Estimated by a model fitted to DFT

Compound & Method & Remark & Result \\
\hline
CoAl(110) on Li3PO4(110) (lithiophosphate structure) & ML-r²SCAN+rVV10 & this method failed a lab check: a work of adhesion's change between two substrates & work of separation (WoS) 0.52 J/m2 \\
orthorhombic Sr₂Ge (010) deposited on orthorhombic YCrO₃ (110) & ML-r²SCAN+rVV10 & - & work of interfacial separation 1.98 J/m2 \\